Surrogate-model predictions for real and hypothetical materials (not first-principles results):

Sn3Be4ZrSb2As6 (I-42d, No. 122) / ML-DFT (r2SCAN) / frequency of the strongest IR mode: 456 cm^-1
Lu2Ca2O5 (R-3m, No. 166) / ML-r2SCAN+U and HSE06 / frequency of the strongest IR mode: 260 cm^-1